Approximate values from a learned model for possibly hypothetical materials:

[ML-r2SCAN+U] barium copper nickel fluoride Ba3Cu4Ni4F27 (space group P41212): average electron effective mass = 18.0 m0